{"compound": "orthorhombic Hf5ZrIn6", "space_group": "Immm", "method": "ML-r2SCAN", "estimated band gap [eV]": 0.00}
{"compound": "MgCu4Ge2", "space_group": "I4/mcm", "system": "(310) surface", "method": "ML-r2SCAN", "surface energy [J/m²]": 0.98}